{"compound": "Y6IrSb2S14", "space_group": "P-1", "method": "ML-r2SCAN", "hole mass [m_e]": 5.1}
{"compound": "Rb2PdBr4", "space_group": "P4/mmm, #123", "method": "ML-r2SCAN+rVV10", "hole mass [m_e]": 5.1}
{"compound": "Ca4O3F2", "space_group": "C2/m, #12", "method": "ML-r2SCAN", "hole mass [m_e]": 3.00}
{"compound": "Rb5KBr6", "space_group": "Pc, #7", "method": "ML-r2SCAN+rVV10", "hole mass [m_e]": 5.1}
{"compound": "Li2CeCoO4", "space_group": "I-42m, #121", "method": "ML-r2SCAN+U", "hole mass [m_e]": 5.5}
{"compound": "Mg2Nb2O7", "space_group": "P-1, #2", "method": "ML-r2SCAN", "hole mass [m_e]": 5.8}
{"compound": "LiSr2SiO4F", "space_group": "P21/m, #11", "method": "ML-r2SCAN", "hole mass [m_e]": 2.89}
{"compound": "RbLiCaCl4", "space_group": "P1, #1", "method": "ML-r2SCAN+rVV10", "hole mass [m_e]": 4.9}
{"compound": "Sr3Rh6O12·H2O", "space_group": "Fdd2, #43", "method": "ML-r2SCAN", "hole mass [m_e]": 5.6}
{"compound": "C13H16O4", "space_group": "P-1, #2", "system": "carriers: both", "method": "ML-HSE06 with spin-orbit coupling where it matters, averaged at 300 K, over all directions", "mean hole mass in HSE06 [mₑ]": 9.2}
{"compound": "Ba3Mg8Ga6Se18S2", "space_group": "P-1, #2", "method": "ML-r2SCAN+rVV10", "hole mass [m_e]": 1.93}
{"compound": "O19H14NbP", "space_group": "I-4", "method": "ML-r2SCAN+rVV10", "hole mass [m_e]": 25.3}
{"compound": "SiNCl", "space_group": "Pmn21", "method": "ML-r2SCAN+rVV10", "hole mass [m_e]": 1.78}
{"compound": "Li2CrO2", "space_group": "Immm, #71", "method": "ML-r2SCAN+U", "hole mass [m_e]": 4.5}
{"compound": "LiGe3N4", "space_group": "I422, #97", "method": "ML-r2SCAN+rVV10", "hole mass [m_e]": 1.61}
{"compound": "Ag3BS3", "space_group": "C2/c, #15", "method": "ML-r2SCAN", "hole mass [m_e]": 1.04}
{"compound": "C16H14MnN3O4", "space_group": "P-1, #2", "method": "ML-r2SCAN+rVV10", "hole mass [m_e]": 22.6}
{"compound": "NaTlCl3", "space_group": "R3, #146", "method": "ML-r2SCAN+rVV10", "hole mass [m_e]": 4.3}
{"compound": "Cs7Co4Se8", "space_group": "C2/c, #15", "method": "ML-r2SCAN+rVV10", "hole mass [m_e]": 13.8}
{"compound": "RaSbO2At", "space_group": "Cmcm, #63", "method": "ML-r2SCAN+rVV10", "hole mass [m_e]": 1.79}
{"compound": "Mg(XeF2)2(AsF6)2", "space_group": "Pbam, #55", "method": "ML-r2SCAN+rVV10", "hole mass [m_e]": 10.5}
{"compound": "BeSc2Se4", "space_group": "Pnma, #62", "method": "ML-r2SCAN+rVV10, without spin-orbit coupling, averaged at 300 K, over all directions", "mean hole mass [mₑ]": 0.58}
{"compound": "Mn2VMo4P2N9O4", "space_group": "Fdd2, #43", "method": "ML-r2SCAN+U", "hole mass [m_e]": 2.73}
{"compound": "Tl2Pb2US6", "space_group": "C2/m, #12", "method": "ML-r2SCAN+rVV10", "hole mass [m_e]": 2.31}